Estimates, from a fitted model

# ML-estimated atomic volume [Å³]
DyCoRu₂: 15.90
KBa₃Os₂O₉ (P6₃/mmc, No. 194): 15.27
YbCoC1.85S0.15: 12.32
Rb₅SnPb₈: 39.8
P63/mcm Zr5Ge4: 18.88
Ga₅AuS₈: 21.5
RbZnCa₀.₀₄V₀.₉₆F₆: 14.36
Ba₂SbPt: 33.9